Estimates, from a fitted model

# ML-estimated Knoop hardness [HV]; ML-estimated average atomic volume [Å³ per atom]; ML-estimated energy of formation [eV/at.]; ML-estimated Young modulus [GPa]; ML-estimated thermal conductivity λ [W/(m K)]
Ce$_{3}$Mg$_{8}$Mn$_{6}$Si$_{8}$Ge$_{2}$ | 622, 17.8, -0.44, 140, 2.29
ErCoGe | 593, 17.2, -0.71, 160, 3.01
SiAu$_{5}$ | 250, 16.5, 0.00, 66, 36.9
Ce$_{0.87}$Lu$_{0.13}$ | 34, 33, -0.08, 34, 8.0
MnSn$_{6}$O$_{8}$ (P6$_{3}$mc) | 310, 17.3, -1.58, 59, 2.53
Gd$_{0.3}$Sc$_{0.7}$Pd | 270, 19.0, -0.88, 100, 28.9
Sc$_{2}$Ir$_{4}$Cu$_{0.04}$Pd$_{1.96}$B | 800, 14.3, -0.78, 260, 16.0
AsPt$_{3}$ | 300, 15.3, -0.24, 130, 3.36